Neural-network predictions for materials that may not exist

* NaLiNdCuOSeS (space group Pmmn), (001) surface, from the bulk band edges: ML-HSE06 hybrid DFT (remark: 4f levels left out) ionisation energy 3.82 eV
* MoSe4 (space group #2), (0 1 1) slab, from the bulk band edges: ML-HSE06 hybrid DFT ionisation energy 5.26 eV
* Ba2BiAlS5 (space group #36), (0 1 0) slab, from the bulk band edges: ML-r2SCAN+rVV10 ionisation energy 6.15 eV
* Mg2GeO4 (space group #1), (1 -1 0) slab, from the bulk band edges: ML-r2SCAN+U ionisation energy 6.99 eV
* HfSiPO2N3 (space group P21/c), (010) surface, from the bulk band edges: ML-r2SCAN meta-GGA ionisation energy 6.47 eV
* Cs3Cu3P2 (space group R-3m), (10-14) surface, from the bulk band edges: ML-r2SCAN+rVV10 ionisation energy 2.39 eV
* FeAs2 (space group P21/c), (10-2) surface, from the bulk band edges: ML-HSE06 hybrid DFT ionisation energy 5.30 eV
* Li3(NO3)2(N3) (space group #36), (1 1 0) slab, from the bulk band edges: ML-r2SCAN meta-GGA ionisation energy 6.63 eV
* GaTi2SbO8 (space group #13), (1 2 -3) slab, from the bulk band edges: ML-HSE06 hybrid DFT ionisation energy 8.91 eV
* LaAgTe2O8 (space group #12), (5 1 -2) slab, from the bulk band edges: ML-HSE06 hybrid DFT ionisation energy 7.34 eV
* Ba2In5P5 (space group #62), (1 0 1) slab, from the bulk band edges: ML-r2SCAN+rVV10 ionisation energy 3.19 eV
* ordered Cd0.5Zn0.5S (space group #26), (1 1 2) slab, from the bulk band edges: ML-r2SCAN meta-GGA ionisation energy 6.25 eV
* BaBi2O6 (space group #162), (21-30) slab, from the bulk band edges: ML-r2SCAN meta-GGA ionisation energy 7.32 eV
* (ClO2)Sc4Ge4OF27 (space group #1), (0 1 1) slab, from the bulk band edges: ML-r2SCAN+rVV10 ionisation energy 9.80 eV
* Tl2CN2 (space group P-1), (001) surface, from the bulk band edges: ML-HSE06 hybrid DFT ionisation energy 4.72 eV
* BaBeP2O7 (space group P-1), (010) surface, from the bulk band edges: ML-HSE06 hybrid DFT ionisation energy 8.42 eV
* Y2MgO4 (space group #227), (2 1 1) slab, from the bulk band edges: ML-r2SCAN meta-GGA ionisation energy 5.37 eV
* Na3Li2ReO6 (space group C2/m), (10-1) surface, from the bulk band edges: ML-r2SCAN meta-GGA ionisation energy 5.36 eV
* PtIn6Sb2O8 (space group Fm-3m), (100) surface, from the bulk band edges: ML-HSE06 hybrid DFT ionisation energy 5.02 eV
* Zr2(CN2)N2 (space group #164), (01-11) slab, from the bulk band edges: ML-HSE06 hybrid DFT ionisation energy 6.10 eV
* Ra2BaNiO4 (space group #129), (1 0 2) slab, from the bulk band edges: ML-r2SCAN+U ionisation energy 3.21 eV
* CdZnSe2 (space group Cccm), (010) surface, from the bulk band edges: ML-HSE06 hybrid DFT ionisation energy 6.28 eV
* PdBi2F8 (space group #14), (0 1 0) slab, from the bulk band edges: ML-r2SCAN meta-GGA ionisation energy 7.67 eV
* Y2Zn2O5 (space group #33), (0 1 0) slab, from the bulk band edges: ML-r2SCAN meta-GGA ionisation energy 5.78 eV
* CaFeF4 (space group Cmc21), (110) surface, from the bulk band edges: ML-HSE06 hybrid DFT ionisation energy 5.20 eV
* LaGdO2(O2) (space group #8), (1 0 -1) slab, from the bulk band edges: ML-r2SCAN meta-GGA ionisation energy 5.42 eV
* Rb2CeP2S7 (space group #14), (0 1 1) slab, from the bulk band edges: ML-r2SCAN+rVV10 ionisation energy 4.25 eV
* Be3V2Au3F23 (space group #1), (1 -1 0) slab, from the bulk band edges: ML-HSE06 hybrid DFT ionisation energy 10.08 eV
* TiGe3N5 (space group Pnma), (100) surface, from the bulk band edges: ML-HSE06 hybrid DFT ionisation energy 5.87 eV
* triclinic NiV2O6, (1 -2 1) slab, from the bulk band edges: ML-r2SCAN+U ionisation energy 8.01 eV
* Mg2AsN3 (space group Cmc21), (110) surface, from the bulk band edges: ML-HSE06 hybrid DFT ionisation energy 6.38 eV
* orthorhombic TlBr, (0 0 1) slab, from the bulk band edges: ML-r2SCAN+rVV10 ionisation energy 5.83 eV